Calculated results with some random noise added

crystal; space group; case; method; remark; result
m-HfO2; -; Ba on Hf's site next to a vacancy of O; approximate HSE06; the host may rearrange around Ba_Hf(0); neutral binding energy 7.38 eV
crystalline InGaZnO4, with Ga and Zn ordered in rows; -; first-neighbour pair formed by N at a site normally held by O and N at a site normally held by O; approximate HSE06; "N_O–N_O(+4) can rearrange into a lower defect; N_O–N_O(+4) may not be converged; N_O–N_O(+3) may not be converged"; transition level above valence band (+4/+3) 1.67 eV
alpha-quartz SiO2; -; B_Si-F_O pair; approximate HSE06; B_Si–F_O(-2) has rearranged away from the named sites; complex binding energy for total charge -2 -0.79 eV
wurtzite AlN; P63mc; Si at a site normally held by Al directly beside Ga occupying one Al site; approximate HSE06; -; pair binding energy at total charge +1 0.09 eV
HfZrO4; Pc; complex of carbon in place of one oxygen atom and lanthanum substituting for zirconium, an ordered alloy; approximate HSE06; -; transition level above valence band (+1/0) 3.12 eV
wurtzite GaN; -; first-neighbour pair formed by one C atom in place of a host N atom and one In atom in place of a host Ga atom; approximate HSE06; -; transition level above valence band (+3/0) 0.1 eV
α-Al2O3; R-3c; C on O's site next to Ga on Al's site; approximate HSE06; -; transition level above valence band (-1/-2) 5.67 eV
zinc-blende GaAs; F-43m; B on Ga's site next to Cu on Ga's site; approximate HSE06; -; binding energy (positive if they attract) (B_Ga(0) + Cu_Ga(-1) → B_Ga–Cu_Ga(-1)) -0.06 eV
rutile SnO2; -; substitutional Ga on the Sn sublattice paired with a V_O vacancy; approximate HSE06; -; ε(+2/+1) − E_V 0.04 eV
bulk hexagonal BN; -; first-neighbour pair formed by one B atom in place of a host N atom and the N monovacancy; approximate HSE06; B_N–v_N(-2) has rearranged away from the named sites; pair binding energy for a Fermi level at the conduction band's bottom -0.04 eV
Mo; -; Au_Mo–V_Mo pair, bcc; approximate r2SCAN; -; energy barrier for diffusion (excluding formation) (in all three dimensions) 1.31 eV
Y2O3; Ia-3; Cl(i) in the -1 charge state, bixbyite; approximate r2SCAN; -; activation energy for migration (in all three dimensions) 1.27 eV
β-Ga2O3; -; extra Li atom between lattice sites and the Li-on-Ga substitution side by side; approximate HSE06; -; binding energy with pair and constituents neutral 4.01 eV
4H-SiC; -; complex of Ge in place of one Si atom and a missing Si atom; approximate HSE06; "Ge_Si–v_Si(+1) can rearrange into a lower defect; Ge_Si–v_Si(0) can rearrange into a lower defect; Ge_Si–v_Si can rearrange into a lower defect; at or just beyond a band edge in HSE06"; +1/0 thermodynamic level (from VBM) 0.32 eV
silicon; -; complex of phosphorus replacing a silicon atom and phosphorus in place of one silicon atom; approximate HSE06; -; complex binding energy, P_Si(+1) + P_Si(+1) → P_Si–P_Si(+2) -0.83 eV
ZrO2; P42/nmc; interstitial Cl carrying total charge -1, tetragonal; approximate r2SCAN; "The r2SCAN search in the smaller supercell gave a path whose top lies 0.7 eV above this path's highest saddle in that same cell; With this defect the whole of the smaller supercell can distort from the tetragonal structure, and fall in r2SCAN by 1.8 eV; The lowest form's or the saddle's largest moves, in the smaller cell and then in HSE06, add up to over 0.8 Å, so HSE06's value is less sure"; migration enthalpy (within the (0 0 1) plane) 0.92 eV
wurtzite ZnO; -; Li-on-Zn substitution adjacent to a vacant O site; approximate HSE06; Li_Zn probably holds its hole too weakly here; complex binding energy with E_F at mid-gap 1.53 eV
Si3N4; -; B(i) [-1], β-phase; approximate HSE06; -; activation energy for migration (along [0 0 1]) 0.27 eV
In2O3; Ia-3; S atom at an interstitial site with charge +2, bixbyite; approximate r2SCAN; -; long-range migration barrier (in all three dimensions) 1.74 eV